{"compound": "SrCdGa4O8", "space_group": "Imm2, no. 44", "method": "ML-DFT (r2SCAN)", "bulk modulus [GPa]": 97}
{"compound": "BaAu3GaS4", "space_group": "Pbca, no. 61", "method": "ML-DFT (r2SCAN)", "bulk modulus [GPa]": 32.1}
{"compound": "La16Ga42Fe7CoPd6", "space_group": "P2, no. 3", "method": "ML-DFT (r2SCAN)", "bulk modulus [GPa]": 82}
{"compound": "HgMn2PCl3", "space_group": "Pmm2, no. 25", "method": "ML-r2SCAN+rVV10", "bulk modulus [GPa]": 24.8}
{"compound": "Hf3Zr3GeB2C2", "space_group": "P-31m, no. 162", "method": "ML-DFT (r2SCAN)", "bulk modulus [GPa]": 161}
{"compound": "Ni3Au", "space_group": "R-3m, no. 166", "method": "ML-DFT (r2SCAN)", "bulk modulus [GPa]": 188}
{"compound": "Mn2CdInMoF14", "space_group": "C2/c, no. 15", "method": "ML-r2SCAN+U", "bulk modulus [GPa]": 35.6}
{"compound": "Mg2Mn3Ga18Au20", "space_group": "P-1, no. 2", "method": "ML-DFT (r2SCAN)", "bulk modulus [GPa]": 98}
{"compound": "Mn(O2)2", "space_group": "P2/m", "method": "ML-DFT (r2SCAN)", "bulk modulus [GPa]": 59}
{"compound": "SrZr2N2S2", "space_group": "R-3m, no. 166", "method": "ML-DFT (r2SCAN)", "bulk modulus [GPa]": 112}
{"compound": "Mg6Cd2SeS7", "space_group": "I4/mmm, no. 139", "method": "ML-DFT (r2SCAN)", "bulk modulus [GPa]": 79}
{"compound": "Zr2IrSe6", "space_group": "C2/m, no. 12", "method": "ML-r2SCAN+rVV10", "bulk modulus [GPa]": 35.9}